Surrogate-model predictions

Formula & Symmetry & System & Theory & Result \\
\hline
wurtzite GaN & - & O in place of one N atom paired with a Co interstitial & estimated HSE06 & binding energy of the neutral pair -0.07 eV \\
alpha-quartz SiO2 & P3221 & Cu interstitial next to the Ge-on-Si substitution & ML-HSE06 & binding energy (positive if they attract) (between neutral defects) 1.27 eV \\
θ-Al2O3 & - & Mg_Al-Be_i complex & ML-estimated HSE06 & stabilization energy of the pair in Mg_Al(-1) + Be_i(0) → Mg_Al–Be_i(-1) 0.29 eV \\
InGaZnO4 & P2/m & complex of a Be atom occupying an In site and Zn on the O site, an ordered alloy & ML-predicted HSE06 & energy gain upon Be_In(-1) + Zn_O(0) → Be_In–Zn_O(-1) 1.15 eV \\
zinc-blende InP & F-43m & Ga_P-Li_In pair & ML-estimated HSE06 & binding energy (positive if they attract) (Ga_P(+1) + Li_In(-1) → Ga_P–Li_In(0)) 1.81 eV \\
CuAu-I ordered InGaAs2 & - & first-neighbour pair formed by the Si_Ga substitutional defect and Ca substituting for Ga, an ordered alloy & surrogate HSE06 & binding energy (positive if they attract) (Ca_Ga(-1) + Si_Ga(+1) → Ca_Ga–Si_Ga(0)) 0.35 eV \\
zinc-blende ZnS & - & interstitial C next to interstitial Fe & estimated HSE06 & binding energy (positive if they attract) (C_i(0) + Fe_i(+1) → C_i–Fe_i(+1)) 0.99 eV \\
bulk 2H-WS2 & - & Na at a site normally held by W and Nb substituting for W side by side & ML-estimated HSE06 & association energy for Na_W(-1) + Nb_W(-1) + 2 h⁺ → Na_W–Nb_W(0) 0.29 eV \\